Estimates, from a fitted model

Columns: ML-estimated Debye temperature [K]; ML-estimated Vickers hardness [GPa]; ML-estimated average atomic volume [Å³ per atom]
Bi2TiAs, 172 2.06 24
Pb0.4Bi1.6Ag, 121 1.15 27
CeNiCd, 207 3.67 21
SnGeIr, 235 5.8 18.8
Hf3V7, 225 4.27 16.6
LaAl4CoSi2, 471 6.5 17.7
La6ZnO15 (Imm2, #44), 373 6.6 14.8
La3ErS6, 283 3.04 24
CaAlFe, 345 4.34 20
YHf4Cu2P2Pt2, 295 8.4 17.0
Y3Fe4Si4, 429 8.8 16.5
CsIr, 104 1.37 36
Ga3Ir2, 294 6.6 14.9
RbLiSeH4O5, 281 1.40 12.4
Tc0.5Zr0.5Br3, 133 1.19 31
Au0.16Pd0.84Te2, 207 1.86 24
Ir0.9P0.798Pt0.042Se, 361 14.5 16.6
CaOs2, 264 7.8 17.9
CeIr6Ge6, 294 9.1 16.3
Pr0.6Nd0.4Co1.78As2, 313 5.0 17.1
N0.7C0.3, 285 2.18 12.5
MgAgP, 324 2.49 18.0
Ga0.9Al0.1As0.968, 342 6.5 23
Ca7MgSi2PtO14, 473 7.9 12.6
Pb4Cr2O, 146 1.76 22
Cu4SiTl, 264 4.08 14.2
CsFeTe2, 140 0.92 37
Lu7Te2Au2, 194 3.63 26
FeO6ReSr2, 404 9.1 12.3
MgPPt, 272 6.0 16.1
Ce5Ta3In2, 175 2.48 27
PrRh4P12, 500 11.8 15.7